Surrogate-model predictions

ML-predicted r2SCAN+rVV10 predicts that Fm-3m LaSe(100) on P63/mmc Tl(10-10) has a work of separation of 0.9 J/m².

ML-predicted r2SCAN+rVV10 gives L12 HfIr3(100) with an orthorhombic NiGe(001) overlayer a work of separation of 4.1 J/m².

ML-predicted r2SCAN+rVV10 gives orthorhombic Bi2SiO5(100) with a body-centered tetragonal In(001) overlayer (remark: this method failed a lab check: work of separation) a work of separation of 0.9 J/m².

ML-predicted r2SCAN+rVV10 predicts that D022 NbGa3(112) with an α-MoGe2(001) overlayer has a work of separation of 3 J/m².

ML-predicted r2SCAN+rVV10 predicts that orthorhombic TlF(100) with an orthorhombic NaAlF4(010) overlayer has a work of separation of 0.2 J/m².

ML-predicted r2SCAN+rVV10 gives La(001)/Sr-terminated SrZrO3(010) (remark: this method failed a lab check: a work of adhesion's change between two substrates) a work of separation of 1.2 J/m².

ML-predicted r2SCAN+rVV10 gives WC-type MoP(0001) with a rhombohedral Ni3C(10-14) overlayer a work of separation of 4.8 J/m².

ML-predicted r2SCAN+rVV10 gives P63/mmc Ti2GaC(0001) on Fm-3m YB12(111) a work of separation of 8.5 J/m².

ML-predicted r2SCAN+rVV10 gives antifluorite Na2O(110) with a bcc Nb(110) overlayer (remark: this method failed a lab check: work of separation) a work of separation of 1.8 J/m².

ML-predicted r2SCAN+rVV10 gives tetragonal Ba4Sb2O(001) with a hexagonal Ho(10-10) overlayer (remark: this method failed a lab check: work of separation) a work of separation of 1 J/m².

ML-predicted r2SCAN+rVV10 predicts that TiSi2(111) (Fddd) with a L10 NbIr(101) overlayer has a work of separation of 3.7 J/m².

ML-predicted r2SCAN+rVV10 gives Fm-3m Co2FeGa(111) on Cmcm YGe(001) a work of separation of 3.1 J/m².